A fitted model's guesses for possibly hypothetical materials.

We ran ML-r2SCAN+U on Cu3CoTa3AsS2O16 [No. 2] and found that its maximum local spin magnetic moment μ_spin within a sphere is 2.57 μB.
We ran ML-DFT (r2SCAN) on Ga2Au2LaBa [No. 164] and found that its C12 is 62 GPa.